Estimated by a model fitted to DFT

We ran ML-predicted HSE06 on one Na atom in an interstitial position as a nearest neighbour of a vacancy left by a missing Si atom in 4H-SiC (remark: shallow levels aren't counted) and found that its transition level above valence band (+1/0) is 0.35 eV.
We ran ML-estimated HSE06 on Ca substituting for Hf with Mo on the Hf sublattice as its nearest neighbour in monoclinic HfO2 (remark: shallow levels aren't counted) and found that its transition level above valence band (-2/-3) is 5.07 eV.
When Al-site Cu with an adjacent Al vacancy carrying total charge -4 in α-Al2O3 is calculated with ML-r2SCAN, the migration energy is 2.32 eV.